A fitted model's guesses for materials that may not exist (not first-principles results).

- SrLi₇LaMg₃Au (F4̄3m): ML-r²SCAN dip reflectivity R_dip 45 %
- K2RbLa3Mg2Sn3F28 (P-1): ML-r²SCAN Debye temperature from the mean phonon frequency 496 K
- K₆Fe₂O₇ (P2₁/c): ML-r2SCAN+U C44 19 GPa
- a-W₀.₈₄Al₀.₁₆O₁.₂₉N₀.₉₈: ML-r2SCAN+rVV10 (remark: a learned potential made the glass) average nearest-neighbor bond length 1.98 angstrom
- Sn₂Sb₉Pb₄S₆ (R3̄m), neutral missing antimony atom, Sb-rich conditions: ML-r²SCAN defect formation energy without geometry optimisation 1.3 eV
- GaGeTe₃ (P3̄1m), absolute temperature 300 K: ML-r2SCAN+rVV10 phonon thermal diffusivity Dph 0.9 mm²/s
- SrRuO4Cl (Pmn21): ML-r²SCAN vibrational free energy at 200 K 41 meV atom⁻¹
- Fe₁₂Co₆Cu₂Ge₃Pd (P6̄m2): ML-r²SCAN spin polarization P at the Fermi energy -45 %
- Nb₄GeC₂Bi (P6̄m2): ML-r²SCAN interband contribution to ε2 at 3 eV 15
- Ti₉In₆P₃C₅ (Amm2): ML-r²SCAN cell volume per atom 16 Å³/atom
- Hf₂₀Zn₂Si₅Sn₃ (Fmm2): ML-r²SCAN real relative permittivity (n² − k²) at 633 nm 4
- La₁₂V₂In₃ (I4/mmm): ML-r²SCAN C12 24 GPa
- Rb₂Sr₁₀TlBi₆Br₅ (P1̄): ML-r2SCAN+rVV10 shifted to the HSE06 gap η_max of an ideal 0.5 μm thick solar cell (direct transitions only) 25 %
- Ruddlesden-Popper Sr₃Mn₂O₇: ML-r2SCAN+U first moment of the normalized phonon density of states 325 cm-1
- Cd₂YPaO₆ (R3): ML-r²SCAN electron density-of-states effective mass 0.5 m_e
- Al2Ta2O7 (P21): ML-r2SCAN shifted to the HSE06 gap static electronic birefringence 0.3